Estimates for ideal, clean interfaces

crystal & functional & remark & work of separation [J/m²] \\
\hline
Cs(100) with an AuZn(110) overlayer & ML-estimated r2SCAN+rVV10 & - & 1.05 \\
YNiSb(110) with a Ni(111) overlayer & ML-estimated r2SCAN+rVV10 & this method failed a lab check: work of separation & 2.83 \\